ML-r²SCAN+rVV10 gives a stack of two Ni3Cu2O4Br2 monolayers (remark: this method failed a lab check) a work of adhesion of 0.301 J/m2.

ML-r²SCAN+rVV10 gives bilayer Ca2CuO2I2 (remark: this method failed a lab check) a work of adhesion of 0.254 J/m2.

ML-r²SCAN+rVV10 gives a stack of two Cu2As4S3Cl2 monolayers (remark: this method failed a lab check) a work of adhesion of 0.351 J/m2.

ML-r²SCAN+rVV10 gives bilayer HfTiTe4 (remark: this method failed a lab check) a work of adhesion of 0.338 J/m2.

ML-r²SCAN+rVV10 gives a stack of two Co2MnTe2 monolayers (remark: this method failed a lab check) a work of adhesion of 0.381 J/m2.

ML-r²SCAN+rVV10 predicts that a stack of two SnSe3 monolayers (remark: this method failed a lab check) has a work of adhesion of 0.295 J/m2.

ML-r²SCAN+rVV10 predicts that a stack of two CrGeS3 monolayers (remark: this method failed a lab check) has a work of adhesion of 0.282 J/m2.

ML-r²SCAN+rVV10 predicts that a stack of two V2AgS4 monolayers (remark: this method failed a lab check) has a work of adhesion of 0.438 J/m2.